Machine-learning estimates, not calculations

film of PtSi(100) on MgMoN2(10-10) by surrogate r2SCAN+rVV10 (remark: this method failed a lab check: work of separation) → separation work 2.1 J/m²
film of δ-NbN(100) on KO(010) by surrogate r2SCAN+rVV10 (remark: this method failed a lab check: work of separation) → separation work 0.4 J/m²